Surrogate-model predictions

compound & space group & system & theory & remark & result \\
\hline
diamond cubic silicon & #227 & (Li$_{i}$ + N$_{Si}$) complex & ML-estimated HSE & - & binding energy (positive if they attract) (Fermi level at the conduction band's bottom) 1.23 eV \\
antiferrodistortive strontium titanate & - & (In$_{Sr}$ + Cd$_{Ti}$) complex & ML-HSE & - & binding energy (positive if they attract) (Cd_Ti(0) + In_Sr(+1) → Cd_Ti–In_Sr(+1)) 0.24 eV \\
zinc-blende boron arsenide & #216 & vacancy-assisted diffusion of substitutional Na on B sites, charge state +1 & ML-r²SCAN & - & migration barrier 3.66 eV \\
4H-SiC & P63mc & vanadium (V, which isn't a vacancy) on C's site next to Zn on Si's site & estimated HSE & - & binding energy (positive if they attract) (vanadium_C(+2) + Zn_Si(0) → vanadium_C–Zn_Si(+2)) 2.31 eV \\
monoclinic hafnium oxide & #14 & (Ca$_{Hf}$ + Ca$_{Hf}$) complex & ML-predicted HSE & - & binding energy (positive if they attract) (Fermi level at the conduction band's bottom) -0.78 eV \\
baddeleyite (zirconia) & - & (N$_{O}$ + Be$_{Zr}$) complex & surrogate HSE & shallow levels aren't counted & transition level above valence band (+2/+1) 2.17 eV \\
IGZO & #10 & (H$_{i}$ + Mg$_{Zn}$) complex, an ordered alloy & surrogate HSE & - & binding energy (positive if they attract) (Mg_Zn(0) + H_i(+1) → Mg_Zn–H_i(+1)) 0.03 eV \\
hafnon (hafnium silicate) & - & (P$_{Si}$ + C$_{O}$) complex & ML-estimated HSE & shallow levels aren't counted & transition level above valence band (+7/+5) 1.16 eV \\